Estimated by a model fitted to DFT

| Crystal | Space group | System | Functional | Remark | Result |
|---|---|---|---|---|---|
| rutile TiO2 | - | Ga on Ti's site next to interstitial N | ML-predicted HSE06 | shallow levels aren't counted | energy of the +2/+1 transition above the valence band top 0.86 eV |
| beta-Si3N4 | P63/m | nearest-neighbour configuration of Fe at a site normally held by Si and a single Te atom replacing N | ML-predicted HSE06 | shallow levels aren't counted | 0/-1 thermodynamic level (from VBM) 3.12 eV |
| wurtzite GaN | - | Hf_Ga-V_N pair | ML-HSE06 | shallow levels aren't counted | ε(+1/0) − E_V 2.41 eV |
| HfO2 | Pca21 | one O atom in an interstitial position directly beside an interstitial Co atom | ML-estimated HSE06 | shallow levels aren't counted | position of the -2/-3 level above the VBM 5.16 eV |
| 2H-WSe2 | - | W interstitial directly beside Na at a site normally held by W | surrogate HSE06 | shallow levels aren't counted | transition level for +1/0 relative to the VBM 0.24 eV |
| antiferrodistortive SrTiO3 | - | extra, interstitial N atom beside an Al_Ti substitution | surrogate HSE06 | shallow levels aren't counted | transition level above valence band (0/-1) 1.97 eV |
| zinc-blende SiGe | - | Sb on Si's site next to interstitial Mn, an ordered alloy | estimated HSE06 | shallow levels aren't counted | transition level for +1/0 relative to the VBM 0.91 eV |
| β-Ga2O3 | - | single Fe interstitial with Be on the Ga sublattice as its nearest neighbour | ML-predicted HSE06 | shallow levels aren't counted | energy of the +1/0 transition above the valence band top 2.75 eV |
| cubic Sc2O3 | Ia-3 | Cl on O's site next to Zr on Sc's site | ML-HSE06 | shallow levels aren't counted | thermodynamic -1/-2 level above the valence band 5.55 eV |
| molybdenite (MoS2) | P63/mmc | Ag_Mo substitution next to I substituting for S | surrogate HSE06 | shallow levels aren't counted | transition level above valence band (0/-1) 0.48 eV |
| alpha-Al2O3 | R-3c | substitutional Ti on the Al sublattice beside a Nb_Al substitution | ML-predicted HSE06 | shallow levels aren't counted | transition level above valence band (+1/0) 4.89 eV |
| bulk hexagonal BN | - | one Li atom in an interstitial position adjacent to the V_B defect | ML-estimated HSE06 | shallow levels aren't counted | ε(-1/-2) referenced to the valence band edge 3.44 eV |
| zinc-blende GaAs | - | nearest-neighbor pair of interstitial H and a Cl interstitial | ML-estimated HSE06 | shallow levels aren't counted | (+2/0) level measured from the valence band maximum 0.2 eV |
| hexagonal La2O3 | P-3m1 | C in place of one O atom next to Re at a La site | ML-estimated HSE06 | shallow levels aren't counted | -2/-3 ionization level above the VBM 4.96 eV |
| fluorite CaF2 | - | Si replacing a Ca atom next to an Y atom occupying a Ca site | ML-HSE06 | shallow levels aren't counted | transition level above valence band (+3/+1) 6.15 eV |
| zircon-type HfSiO4 | - | Ta_Si substitution beside an Al_Si substitution | ML-predicted HSE06 | shallow levels aren't counted | energy of the -2/-4 transition above the valence band top 7.2 eV |
| 4H-SiC | - | Sn on C's site next to a vacancy of Si | ML-HSE06 | shallow levels aren't counted | +2/+1 level, VBM-referenced 0.52 eV |
| HfZrO4 | Pc | nearest-neighbour pair of C at a site normally held by Zr and the Ta_Hf substitutional defect, an ordered alloy | surrogate HSE06 | shallow levels aren't counted | transition level above valence band (+4/+3) 0.45 eV |
| α-Ge | - | P_Ge-Li_i pair | ML-HSE06 | shallow levels aren't counted | transition level for +2/0 relative to the VBM 0.55 eV |
| monoclinic ZrO2 | - | N on O's site next to Zn on Zr's site | ML-predicted HSE06 | shallow levels aren't counted | (0/-3) level measured from the valence band maximum 2.56 eV |
| bulk 2H-WS2 | - | Cr interstitial in the first coordination shell of interstitial Cr | ML-predicted HSE06 | shallow levels aren't counted | +2/+1 ionization level above the VBM 0.86 eV |
| wurtzite ZnO | - | nearest-neighbor pair of an extra, interstitial Mn atom and Re on the Zn site | ML-HSE06 | shallow levels aren't counted | +5/+4 level, VBM-referenced 0.26 eV |
| wurtzite AlN | - | Ba_Al-Y_Al complex | surrogate HSE06 | shallow levels aren't counted | +2/+1 level relative to the VBM 0.13 eV |
| bixbyite In2O3 | Ia-3 | C_O-Ca_In pair | ML-HSE06 | shallow levels aren't counted | +5/+3 level, VBM-referenced 2.01 eV |
| cubic BAs | F-43m | W on the B sublattice with the Ta-on-B substitution as its nearest neighbour | estimated HSE06 | shallow levels aren't counted | +2/+1 level, VBM-referenced 0.82 eV |
| rhombohedral LaAlO3 | R-3c | interstitial Na atom immediately neighbouring an interstitial Cu atom | surrogate HSE06 | shallow levels aren't counted | transition level above valence band (+4/+3) 0.43 eV |
| InGaZnO4 | P2/m | As substituting for O next to substitutional Y on the Zn sublattice, an ordered alloy | ML-predicted HSE06 | shallow levels aren't counted | (+2/+1) level measured from the valence band maximum 1.52 eV |
| zinc-blende InP | F-43m | single Se atom replacing P paired with the Zr_In substitutional defect at nearest-neighbour distance | ML-estimated HSE06 | shallow levels aren't counted | +2/0 charge-state transition energy above the VBM 1.33 eV |
| rutile GeO2 | - | single Al atom replacing Ge next to Ba substituting for Ge | estimated HSE06 | shallow levels aren't counted | +1/0 level, VBM-referenced 0.56 eV |
| silicon | - | Zn-on-Si substitution immediately neighbouring the K interstitial | ML-estimated HSE06 | shallow levels aren't counted | ε(+1/0) above the valence band maximum 0.04 eV |